These calculated values have been blurred a little, so none is exact.

The approximate HSE binding energy (positive if they attract) (between neutral defects) for P on Si's site next to interstitial H in Si2N2O (Cmc21) is 4.2 eV.
Result for vacancy-assisted diffusion of substitutional Ga on Mo sites in Mo, approximate r²SCAN level, vacancy formation energy: 3.3 eV.
Applied to substitutional vanadium on the Si site adjacent to substitutional Sc on the Si site in 4H-SiC, approximate r²SCAN gives the binding energy (positive if they attract) (Sc_Si(-1) + vanadium_Si(-1) → Sc_Si–vanadium_Si(-2)) as about -0.4 eV.
Estimated lowest energy found relative to the nearest pair (charge +2, 3.83 Å apart) for substitutional Ge on the In site adjacent to substitutional F on the O site (Ge_{In}–F_{O}) in cubic In2O3 (approximate r²SCAN): about 0.2 eV.
For reference, the approximate HSE binding energy (positive if they attract) (between neutral defects) for substitutional Y on the Al site adjacent to substitutional Be on the Al site (Y_{Al}–Be_{Al}) in AlN is about 0.19 eV.
In the approximate r²SCAN description of Au migration by the vacancy mechanism in Nb (Im-3m, bcc, on Nb's site, paired with a vacancy of Nb), the migration barrier (in all three dimensions) is about 0.70 eV.
For the Ni host with H solute at T = 550 K, the segregation energy at the deepest site at the approximate r²SCAN level of theory is about -0.45 eV.
For the metastable transition level above valence band (-2/-3) of substitutional Ta on the Hf site adjacent to substitutional N on the O site (Ta_{Hf}–N_{O}) in HfZrO4 (Pc, alloy in an ordered configuration), approximate r²SCAN yields 4.28 eV.
Density functional theory with approximate r²SCAN puts the binding energy (positive if they attract) (Mg_C(0) + H_i(0) → Mg_C–H_i(0)) for the H interstitial adjacent to a substitutional Mg dopant (H_{i}–Mg_{C}) in cubic diamond (C) at about 3.37 eV.
Checked the approximate HSE migration barrier (within the (0 0 1) plane) for Li diffusing interstitially in InGaAs2 (P-4m2, ordered zinc-blende, charge state +1) and got 0.55 eV.
We report the approximate HSE migration barrier (in all three dimensions) for Mn diffusing interstitially in Sc2O3 (Ia-3, bixbyite, charge state +3, unpaired electrons: 4) as 0.8 eV.
Next is monolayer SnS on TaC(100) (remark: the sheet didn't stay whole), where approximate r2SCAN+rVV10 puts the unrelaxed work of separation at 0.90 J/m².
System: Mn replacing Ga or In at the interface of In0.5Ga0.5P grown on GaAs(001) (1.56 x 10^14 cm^-2); functional: approximate r²SCAN; segregation energy (from the interior of GaAs): about -0.2 eV.
For the GaP/Si(001) heterojunction with Zn replacing an interfacial Si atom (1.69 x 10^14 cm^-2), the energy relative to the main interface site (in place of Si, in the third atomic layer of Si) expected from approximate r²SCAN is about 0.9 eV.
Density functional theory with approximate HSE puts the binding energy (positive if they attract) (between neutral defects) for substitutional Sc on the Hf site adjacent to substitutional Sc on the Hf site (Sc_{Hf}–Sc_{Hf}) in HfZrO4 (Pc, alloy in an ordered configuration) at 0.91 eV.
For Mn migration by the vacancy mechanism in Rh (Fm-3m, fcc, on Rh's site, paired with a vacancy of Rh), we find the approximate r²SCAN vacancy formation energy to be 2.37 eV.
